Machine-learning estimates, not calculations

{"formula": "HfZrO4", "sg": "Pc", "case": "Ge in place of one Zr atom paired with a Ti_Zr substitution, an ordered alloy", "xc": "ML-HSE06", "remark": "shallow levels aren't counted", "transition level above valence band (-1/-3) [eV]": 4.27}
{"formula": "monoclinic HfO2", "case": "Cr_i interstitial beside arsenic in place of one hafnium atom", "xc": "ML-estimated HSE06", "association energy for As_Hf(-3) + Cr_i(0) → As_Hf–Cr_i(-3) [eV]": 1.56}
{"formula": "monoclinic ZrO2", "case": "one P atom in place of a host Zr atom adjacent to Cd substituting for Zr", "xc": "ML-estimated HSE06", "remark": "shallow levels aren't counted", "0/-1 ionization level above the VBM [eV]": 1.12}
{"formula": "bixbyite In2O3", "case": "N substituting for O next to S replacing an O atom", "xc": "ML-HSE06", "neutral-state association energy [eV]": 0.49}
{"formula": "zinc-blende GaAs", "case": "Ge-on-Ga substitution paired with the O_As substitutional defect at nearest-neighbour distance", "xc": "ML-HSE06", "binding energy (positive if they attract) (Ge_Ga(+1) + O_As(+1) → Ge_Ga–O_As(+2)) [eV]": -0.28}
{"formula": "wurtzite AlN", "case": "vacancy of Al next to a vacancy of Al", "xc": "estimated HSE06", "remark": "shallow levels aren't counted", "(+1/0) level measured from the valence band maximum [eV]": 1}
{"formula": "silicon", "case": "extra K atom between lattice sites paired with the Pd-on-Si substitution at nearest-neighbour distance", "xc": "ML-HSE06", "binding energy (Fermi level at the conduction band's bottom) [eV]": 0.76}
{"formula": "GaP", "case": "As_int carrying total charge +1, zinc-blende", "xc": "surrogate r2SCAN", "rate-limiting migration barrier [eV]": 0.6}
{"formula": "alpha-Al2O3", "case": "vacancy on the O site beside Br at an O site", "xc": "ML-estimated HSE06", "binding energy for E_F pinned at the conduction band's bottom [eV]": 1.83}
{"formula": "germanium", "case": "Be_Ge substitution paired with an O interstitial", "xc": "surrogate HSE06", "complex binding energy for total charge 0 [eV]": 0.5}
{"formula": "2H-WS2", "sg": "P63/mmc", "case": "extra N atom between lattice sites and one Mg atom in place of a host W atom side by side", "xc": "surrogate HSE06", "remark": "shallow levels aren't counted", "-1/-2 ionization level above the VBM [eV]": 0.91}
{"formula": "wurtzite GaN", "sg": "P63mc", "case": "indium in place of one gallium atom next to molybdenum replacing a gallium atom", "xc": "ML-predicted HSE06", "binding energy (positive if they attract) (between neutral defects) [eV]": 0.05}
{"formula": "SiC", "sg": "F-43m", "case": "Bi hopping via vacancies, 3C, on Si's site, paired with a vacancy of Si, charge +1", "xc": "ML-r2SCAN", "rate-limiting migration barrier [eV]": 6.49}
{"formula": "β-Ga2O3", "case": "Ta occupying one Ga site in the first coordination shell of the B_Ga substitutional defect", "xc": "surrogate HSE06", "remark": "shallow levels aren't counted", "transition level above valence band (+2/+1) [eV]": 3.39}
{"formula": "zinc-blende SiGe", "sg": "F-43m", "case": "As at a Si site paired with C at a Ge site, an ordered alloy", "xc": "ML-HSE06", "remark": "shallow levels aren't counted", "(+1/0) level measured from the valence band maximum [eV]": 0.68}
{"formula": "tetragonal SrTiO3", "case": "+6 state of Te_i", "xc": "estimated HSE06", "energy barrier for diffusion (excluding formation) [eV]": 3.19}